ML-r²SCAN gives AgSn4(TaO4)6 [P-1, triclinic] a shear wave velocity of 3.3 km s⁻¹.
ML-r2SCAN+rVV10 predicts that Ni3Si (100) deposited on Zr3GeO8 (103), lattice match 2 has a shortest distance across the interface of 1.9 angstrom.